Surrogate-model predictions

ML-predicted HSE06 predicts that P at an In site beside Cd replacing a Ga atom in CuAu-I ordered InGaAs2 [P-4m2] (an ordered alloy) has a Fermi-level-dependent binding energy at the conduction band's bottom of 0.55 eV.
ML-HSE06 gives a complex of As in place of one N atom and a Hf_Al substitution in wurtzite AlN [P63mc] an energy released by the reaction As_N(+3) + Hf_Al(+1) → As_N–Hf_Al(+4) of -1.02 eV.
ML-HSE06 predicts that a complex of a Ca_Mo substitution and Sn at a Mo site in 2H-MoS2 [P63/mmc] has a E_B (neutral) of 0.78 eV.
estimated HSE06 gives the nearest-neighbour configuration of one H atom in an interstitial position and the Li interstitial in sapphire (Al2O3) a binding energy (positive if they attract) (H_i(-1) + Li_i(-1) → H_i–Li_i(-2)) of 0.26 eV.
surrogate HSE06 gives a complex of a single Cr interstitial and Sb on the Mg sublattice at nearest-neighbour separation in B1 MgO a charge-neutral pair binding energy of 1.24 eV.
ML-estimated HSE06 predicts that Be substituting for Ce as a nearest neighbour of Al at a site normally held by Ce in fluorite CeO2 has a pair binding energy for a Fermi level at mid-gap of 0.26 eV.
ML-HSE06 gives the Cl_Si-Sr_Si pair in diamond cubic Si [Fd-3m] a binding energy of the neutral pair of 3.14 eV.
ML-estimated HSE06 gives the nearest-neighbour pair of As on the Zn sublattice and interstitial Cu in wurtzite ZnO a binding energy (positive if they attract) (Fermi level at the valence band's top) of -2.36 eV.
surrogate HSE06 gives Sn occupying one Ti site as a nearest neighbour of a vacant O site in rutile TiO2 [P42/mnm] a reaction energy gain for Sn_Ti(0) + v_O(+2) → Sn_Ti–v_O(+2) of 0.02 eV.
ML-predicted HSE06 predicts that Na substituting for Si next to S on the O site in low quartz (SiO2) has an energy gain upon Na_Si(0) + S_O(+1) → Na_Si–S_O(+1) of 6.14 eV.
ML-HSE06 gives interstitial Li beside the W vacancy in 2H-WSe2 a stabilization energy of the pair in v_W(0) + Li_i(+1) → v_W–Li_i(+1) of 0.26 eV.
surrogate HSE06 predicts that Na at a Hf site next to a Sn atom occupying a Hf site in monoclinic HfO2 has a binding energy (positive if they attract) (Fermi level at mid-gap) of 0.18 eV.
ML-predicted HSE06 gives the Na_Sn substitutional defect next to one Cd atom in place of a host Sn atom in tetragonal SnO a pair binding energy (Cd_Sn(0) + Na_Sn(-1) + h⁺ → Cd_Sn–Na_Sn(0)) of 0.23 eV.
surrogate HSE06 predicts that La on Ga's site next to S on N's site in wurtzite GaN has a binding energy of the complex formed via La_Ga(0) + S_N(+1) → La_Ga–S_N(+1) of -0.11 eV.
ML-predicted HSE06 predicts that In on Ge's site next to Si on Ge's site in diamond-cubic Ge [Fd-3m] has a charge-conserving binding energy for In_Ge(-1) + Si_Ge(0) → In_Ge–Si_Ge(-1) of 0 eV.
ML-estimated HSE06 predicts that yttrium substituting for gallium paired with interstitial vanadium in β-Ga$_2$O$_3$ has a binding energy (positive if they attract) (Y_Ga(0) + vanadium_i(+1) → Y_Ga–vanadium_i(+1)) of 0.16 eV.
estimated HSE06 predicts that the N monovacancy next to the Cu interstitial in Si2N2O [Cmc21] has an energy gain upon v_N(-1) + Cu_i(-1) → v_N–Cu_i(-2) of 1.66 eV.
estimated HSE06 gives the first-neighbour pair formed by substitutional Ni on the Sr site and a single C atom replacing Ti in tetragonal SrTiO3 an energy gain upon C_Ti(0) + Ni_Sr(-2) → C_Ti–Ni_Sr(-2) of 0.38 eV.
ML-predicted HSE06 gives Na on In's site next to interstitial O in bixbyite In2O3 a reaction energy gain for Na_In(0) + O_i(+1) → Na_In–O_i(+1) of 2.12 eV.
estimated HSE06 predicts that an interstitial Cu atom as a nearest neighbour of substitutional Li on the Ga site in zinc-blende GaAs has a complex binding energy, Li_Ga(-2) + Cu_i(+1) → Li_Ga–Cu_i(-1) of 1.08 eV.
ML-HSE06 gives a nearest-neighbor pair of P at an O site and La on the Hf site in zircon-type HfSiO4 an equilibrium binding energy at mid-gap of -0.39 eV.
ML-estimated HSE06 gives Li on Sn's site next to W on Sn's site in rutile SnO2 a binding energy of the +1 complex of 1.68 eV.
ML-HSE06 gives fluorine replacing an oxygen atom paired with magnesium on the lanthanum site in hexagonal La2O3 a pair binding energy at total charge 0 of 0.42 eV.
surrogate HSE06 predicts that a complex of the Lu-on-Ca substitution and the Ta_Ca substitutional defect at nearest-neighbour separation in fluorite CaF2 has a fixed-charge binding energy (q = -2) of 1.25 eV.
surrogate HSE06 gives the nearest-neighbour configuration of Al at a site normally held by Si and substitutional Mn on the Si site in beta-Si3N4 [P63/m] a pair binding energy (Al_Si(-1) + Mn_Si(-2) → Al_Si–Mn_Si(-3)) of -1.2 eV.
ML-predicted HSE06 gives F replacing an O atom next to a Ni interstitial in cubic Y2O3 an energy gain upon F_O(-1) + Ni_i(0) → F_O–Ni_i(-1) of 0.69 eV.
ML-estimated HSE06 predicts that W at a site normally held by Ga immediately neighbouring a single Li atom replacing Zn in crystalline InGaZnO4, with Ga and Zn ordered in rows has a binding energy (positive if they attract) (Li_Zn(-1) + W_Ga(+1) → Li_Zn–W_Ga(0)) of 0.44 eV.
surrogate HSE06 predicts that the Cd-on-La substitution directly beside a single F atom replacing O in rhombohedral LaAlO3 has a binding energy (positive if they attract) (Cd_La(0) + F_O(+1) → Cd_La–F_O(+1)) of 0.2 eV.
estimated HSE06 gives Cl on Se's site next to Sc on Zn's site in cubic ZnSe an energy released by the reaction Cl_Se(+1) + Sc_Zn(+1) + 2 e⁻ → Cl_Se–Sc_Zn(0) of 0.08 eV.
ML-predicted HSE06 predicts that the Ru_C-Sn_C pair in cubic diamond (C) has a pair binding energy at total charge +1 of -0.06 eV.
surrogate HSE06 predicts that an In_Zr substitution paired with a V_Zr vacancy in Hf0.5Zr0.5O2 in hafnia's polar orthorhombic form, with Hf and Zr in alternate (001) planes has an association energy for In_Zr(-1) + v_Zr(-1) → In_Zr–v_Zr(-2) of 0.15 eV.
ML-estimated HSE06 gives the Nb-on-B substitution paired with Zr on the B sublattice at nearest-neighbour distance in h-BN [P63/mmc] a binding energy (positive if they attract) (between neutral defects) of 1.4 eV.